Estimated by a model fitted to DFT

Formula & Theory & Remark & Work of separation [J/m²] \\
\hline
monoclinic Pt$_{3}$Si(10$\bar{1}$) on a cubic ZrRh$_{3}$(110) substrate & surrogate r²SCAN+rVV10 & - & 4.7 \\
tetragonal Sn(110) on a fcc Pd(111) substrate & surrogate r²SCAN+rVV10 & - & 3.1 \\
Pm-3m ErMg(111) on I4/mcm Zr2Ni(110) & surrogate r²SCAN+rVV10 & - & 3.5 \\
Im-3m Li(100) on Fm-3m Rh(110) & surrogate r²SCAN+rVV10 & - & 3.2 \\
α-Ta(110) on a tetragonal AgAlS$_{2}$(101) substrate & surrogate r²SCAN+rVV10 & this method failed a lab check: work of separation & 2.4 \\
Pm-3m VRh3(100) on Pnnm NiSb2(010) & surrogate r²SCAN+rVV10 & - & 3.2 \\
cubic LaRh$_{2}$(111) on a monoclinic MoO$_{2}$(010) substrate & surrogate r²SCAN+rVV10 & - & 2.4 \\
rutile RuO$_{2}$(110) on an orthorhombic Ag$_{3}$PS$_{4}$(010) substrate & surrogate r²SCAN+rVV10 & this method failed a lab check: work of separation & 0.9 \\
NaCl-type NdS(100) on a cubic BaNbO$_{3}$(100) substrate & surrogate r²SCAN+rVV10 & - & 2.4 \\
rhombohedral MoB$_{2}$(01$\bar{1}$2) on a hexagonal Tm(0001) substrate & surrogate r²SCAN+rVV10 & - & 3.8 \\
tetragonal AlInAs$_{2}$(100) [zincblende (110)] on a cubic Sc$_{4}$C$_{3}$(110) substrate & surrogate r²SCAN+rVV10 & - & 2.3 \\
Tl(0001)/B-ended aluminium diboride-type NbB$_{2}$(0001) & surrogate r²SCAN+rVV10 & this method has passed no lab check, and failed one on pairs that react & 1.5 \\
tetragonal BaO$_{2}$(001) on a rhombohedral NaScO$_{2}$(0001) substrate & surrogate r²SCAN+rVV10 & - & 0.6 \\
NiAl(110)/FeSi-type RhSi(110) & surrogate r²SCAN+rVV10 & this method has passed no lab check, and failed one on pairs that react & 2.8 \\
delafossite PtCoO$_{2}$(0001) on a cubic LaRu$_{2}$(111) substrate & surrogate r²SCAN+rVV10 & - & 4.7 \\
tetragonal CoGa$_{3}$(001) on a L12 VRh$_{3}$(100) substrate & surrogate r²SCAN+rVV10 & - & 4.6 \\